Machine-learning estimates for possibly hypothetical materials (not simulated directly).

[ML-r²SCAN with HSE06's shift] amorphous zirconium-tellurium-selenium (41 at.% Zr, 28 at.% Te and 31 at.% Se) (remark: a learned potential made the glass; this method failed a lab check): estimated Tauc optical gap = 1.8 eV